Q: What does ML-r2SCAN give for Al2Cr28Ga28NiC15 (P3)?
A: The estimated energy gap is 0.00 eV.